Values estimated by a neural network for known or invented materials

crystal, functional, remark, work of separation W_sep [J/m²]
Re(0001) on fluorite-structured PbF2(111), ML-r²SCAN+rVV10, this method failed a lab check, 0.9
Os(0001) on rhombohedral trifluoride-structured AlF3(01−12), ML-r²SCAN+rVV10, this method failed a lab check, 0.5
Cu(111) on B-ended ZrB2(0001) (aluminium diboride structure), ML-r²SCAN+rVV10, this method failed a lab check, 4.2
Mg(0001) on rutile-structured SnO2(110), ML-r²SCAN+rVV10, this method failed a lab check, 2.5